Note: every value here is a machine-learned estimate of the named method's result; none was calculated or measured. Some random noise has been added.

For the nearest-neighbour configuration of an interstitial Nb atom and F on the O sublattice in litharge-type SnO, the ML-HSE06 neutral-pair binding energy (positive when the pair is more stable than its separate neutral parts) is 0.4 eV.
For an overlayer of Cu(111) on HfO2(-111) (baddeleyite structure) with a sheet density of 8.0e14 C atoms per cm² at the buried interface (remark: not checked against measurements), we find the ML-r2SCAN interfacial work of separation to be 0.8 J/m2.
What does ML-HSE06 give for the binding energy of the added interstitial of the complex formed when the Hf interstitial joins a single Si2V defect in Ge (Fd-3m) (remark: all defects neutral)? 3.7 eV.
This section concerns an interface holding 3.4e14 Mg atoms per square centimetre between Zn(0001) and antifluorite-type Li2O(110) (remark: this method failed a lab check: a work of adhesion's change between two substrates), whose work of adhesion (energy per area to part the interface into relaxed surfaces, leaving the impurity where the energy is lower) in ML-r2SCAN+rVV10 is 1.4 J/m².
Within the ML-r2SCAN approximation, the segregation energy (dopant energy at the best interface site minus that inside the semiconductor) for an interface between RhIn and Si(001) containing interstitial Zn (remark: an idealized interface) takes the value about -2.34 eV.
Our ML-r2SCAN estimate of the interfacial dopant segregation energy for one Pd atom in an interstitial position at the interface between Yb and Si(110) (remark: an idealized interface) is about -2.15 eV.
For Ru at an interstitial site at the boundary between Si(110) and a film of Au2Ga (remark: an idealized interface), ML-r2SCAN gives the solute segregation energy (energy with the dopant at its preferred interface site less that with it in the semiconductor) as -1.2 eV.
ML-r2SCAN+rVV10 predicts the relaxed work of separation (impurity left on the energetically preferred surface) for a film of In(101) on Al-ended γ-LiAlO2-type LiAlO2(101) with 10.8 atoms of H per square nanometre at the interface (remark: this method failed a lab check: a work of adhesion's change between two substrates) to be about 0.4 J/m2.
